Values estimated by a neural network (not calculations)

With ML-r2SCAN+rVV10, we obtain for AgIn₄AlSe₈ [P-42m] a G-modulus of 15.7 GPa.
Calculations on Ni₃(SbO₄)₂ [Cmce] with ML-r2SCAN+U yield a G-modulus of 61 GPa.
Calculations on Sr₆Y₅Zr₅GeIr [Pm] with ML-DFT-r2SCAN yield an estimated VBM–CBM gap of 0.00 eV.
With ML-DFT-HSE06, we obtain for SrMnPuO₆ [P-31c] an estimated VBM–CBM gap of 2.83 eV.
Calculations on Pd16Ti6IrNbO32 [P-1] with ML-DFT-r2SCAN yield an electronic part of the relative permittivity at the r²SCAN level of 11.2.
With ML-DFT-HSE06, we obtain for ordered BaTe₀.₅Se₀.₅(011) surface [P-1] (from the bulk band edges) a VBM depth below vacuum of 4.81 eV.
Calculations on CaFe₂Si₂(110) surface [Fddd] with ML-DFT-r2SCAN yield a WF of 3.92 eV.
Calculations on Si₈BC₆N(011) surface [Cm] with ML-DFT-r2SCAN yield a VBM depth below vacuum of 5.14 eV.
Calculations on Cr₅AlC₄ [P6₃/mmc] with ML-DFT-r2SCAN yield a K_0 of 201 GPa.
Calculations on a bilayer of AgTe with ML-r2SCAN+rVV10 (remark: this method failed a lab check) yield a reversible work of separation per unit interface area of 0.366 J/m².
With ML-r2SCAN+rVV10 with HSE06 band edges, we obtain for Pbcn Rh₂O₃(100) grown on Cmcm Ta₃N₅(110) a valence band offset (Rh₂O₃ relative to Ta₃N₅) of 0.05 eV.
Calculations on Se-Te-Ga-Si glass (10 at.% Te, 5 at.% Ga and 4 at.% Si, balance Se) with an ML model of a learned potential yield a density (d) of 4.25 g cm⁻³.
With ML-DFT-r2SCAN, we obtain for HfSnAs₂ [R-3m] a plasma energy of 3.26 eV.
Calculations on ThRe₂Sn₁₀ [Cmcm] with ML-DFT-r2SCAN yield a K_0 of 87 GPa.
Calculations on Gd₇YNb₈As₂S₂O₃₃ [P-1] with ML-DFT-r2SCAN yield a ΔE_f of -3.03 eV atom⁻¹.
With ML-DFT-r2SCAN, we obtain for the (0001) surface of Li2CdO2 [P-3m1] a VBM depth below vacuum of 4.04 eV.